According to ML-r²SCAN, the (100) surface of ZnGe2 in Pna21 (from the bulk band edges) has a VBM depth below vacuum of 4.75 eV.
At the ML-HSE06 level, aluminum monosulfide (10-11) in R-3m (from the bulk band edges) shows a VBM depth below vacuum of 5.97 eV.
According to ML-r2SCAN+U, SrV4O9 (100) in P4/n (from the bulk band edges) has a VBM depth below vacuum of 6.92 eV.
At the ML-r2SCAN+U level, the (110) face of fayalite (iron orthosilicate) (from the bulk band edges) shows a VBM depth below vacuum of 5.67 eV.
According to ML-HSE06, Sb(AsF6)2 (100) in P-1 (from the bulk band edges) has a VBM depth below vacuum of 10.02 eV.
At the ML-r²SCAN level, the (210) surface of BaBeF4 in Pnma (from the bulk band edges) shows a VBM depth below vacuum of 9.30 eV.
At the ML-r²SCAN level, C8H12N2O8Zn (010) in P2_1/c (from the bulk band edges) shows a VBM depth below vacuum of 6.47 eV.
According to ML-r²SCAN, MnSn15O32 (010) in Fmmm (from the bulk band edges) has a VBM depth below vacuum of 7.86 eV.
According to ML-r²SCAN, the (121) surface of MgAlF5 in Immm (from the bulk band edges) has a VBM depth below vacuum of 10.30 eV.
At the ML-r²SCAN level, RbBiO2 (010) in C2/c (from the bulk band edges) shows a VBM depth below vacuum of 3.74 eV.
At the ML-HSE06 level, the (001) surface of Mg2GaCoF9 in P1 (from the bulk band edges) shows a VBM depth below vacuum of 8.80 eV.
According to ML-r2SCAN+U, C4H14N2O10Te2V2 (01-1) in P-1 (from the bulk band edges) has a VBM depth below vacuum of 6.46 eV.
According to ML-r²SCAN, C14H10F3NO (011) in P-1 (from the bulk band edges) has a VBM depth below vacuum of 5.74 eV.
According to ML-HSE06, Ba2Rh2O5 (110) in Pbam (from the bulk band edges) has a VBM depth below vacuum of 3.90 eV.
According to ML-HSE06, SiAs2S4 (131) in C2 (from the bulk band edges) has a VBM depth below vacuum of 6.28 eV.
According to ML-HSE06, copper stannate (0001) in R-3 (from the bulk band edges) has a VBM depth below vacuum of 7.43 eV.